Properties predicted by machine learning for materials that may not exist (not calculations)

Task: estimate the ML-r2SCAN meta-GGA result for melt-quenched amorphous La0.64Si0.36O1.081N0.4 (remark: a learned potential made the glass).
Answer: ΔE_form -2.86 eV per atom

Task: estimate the ML-r2SCAN+rVV10 result for AgCd2BTe4 (I-42m, #121) (T = 300 K).
Answer: phonon thermal conductivity of the isotopically pure crystal 1.67 W m-1 K-1

Q: What does ML-r2SCAN meta-GGA give for Au(AsF6)F (P2_1/c, #14)?
A: The r2SCAN electronic dielectric constant is 2.62.

Q: What does ML-HSE06 hybrid DFT give for LiAcO2 (P-6m2, #187)?
A: The estimated bandgap energy is 4.31 eV.